Estimates, from a fitted model

Columns: ML-estimated electron affinity [electron-volts]; ML-estimated forbidden gap [electronvolts]
Cd9Hg4Te13 = 4.4, 0.72
ordered Cd0.875Mg0.125S0.375Se0.625 = 4.6, 2.18
MgGeAg2Se4 = 4.8, 1.85
Nb3SbP2Cl10O = 4.4, 1.73
Hg3NdP3 = 3.8, 0.54
Cd3K8SiAs4P2 = 1.7, 1.24
Sn5Se3S4 = 4.1, 1.01
Te0.7Se0.3 = 4.7, 0.71
Li0.95Cs0.05F = -2.0, 12.34
SnH6Br3NO = 3.1, 3.07
Ce0.2W0.8S2 = 4.6, 1.08
CsTeCl3 = 3.4, 2.32
KSe = 1.8, 1.70
CsLi2N = 1.4, 1.56
SnH5PtN2Cl3 = 3.9, 2.55
K2RbP = 1.1, 1.12